Machine-learning estimates, not calculations

Compound; Symmetry; Case; Functional; Result
α-quartz GeO₂; -; complex of a C substitutional on O and H at an interstitial site; ML-predicted HSE06; binding energy (positive if they attract) (C_O(0) + H_i(+1) → C_O–H_i(+1)) 0.66 eV
monoclinic InGaZnO₄; P2/m; complex of a S substitutional on O and an O monovacancy, an ordered alloy; estimated HSE06; binding energy (positive if they attract) (S_O(+4) + v_O(+2) → S_O–v_O(+6)) -1.56 eV
cubic diamond (C); -; complex of a substitutional Sc atom and H at an interstitial site; ML-estimated HSE06; binding energy (positive if they attract) (Fermi level at the valence band's top) 1.86 eV
beta-Si₃N₄; -; complex of an Al substitutional on Si and a Sc substitutional on Si; ML-HSE06; binding energy (positive if they attract) (Al_Si(-1) + Sc_Si(-1) → Al_Si–Sc_Si(-2)) -0.74 eV